At the ML-r²SCAN+U and HSE06 level, Er7 La1 Ni16 O40 Sc8 (space group Cmcm) shows a static dielectric constant of 16.
At the ML-r2SCAN level, Be5 Ge2 N7 Si2 (space group P1) shows a hole mass of 0.8 m_e.
At the ML-r2SCAN level, largely disordered AgOs deposited on ZrO2 (remark: a learned potential made the glass) shows a unrelaxed work of separation of 1.1 J/m².
At the ML-r²SCAN with HSE06 band edges level, a vacancy on the O sublattice in Ge4 Li2 O9 (space group Pca21) (optimal growth conditions for forming the defect) (remark: further charges may be stable) shows a formation energy with Fermi level in mid gap of 0.4 eV.
At the ML-r²SCAN+U level, Mg and Ni on each other's sites in Mg6NiO8 (space group Fm-3m) (charge: 0) shows an energy to exchange two nearby atoms of 2.8 eV.
According to ML-r2SCAN, amorphous 65SiO2-22.7Na2O-12.3MgO (mol%) (remark: a learned potential made the glass) has a static dielectric constant of 6.0.
According to ML-r2SCAN, Co2 Ni8 Rh1 (space group C2/m) has a plasma frequency of 5.4 eV.
At the ML-r²SCAN+rVV10 with HSE06 band edges level, In vacancy in Mg4AlInCu2Se8 (space group P212121) (in the growth that favours it most) (remark: further charges may be stable) shows a formation energy with Fermi level in mid gap of 2.1 eV.